Estimated by a model fitted to DFT

Compound	Theory	Work of separation [J/m²]
Pnma PtGe(101) on C2/m TaAs2(20-1)	ML-r2SCAN+rVV10	2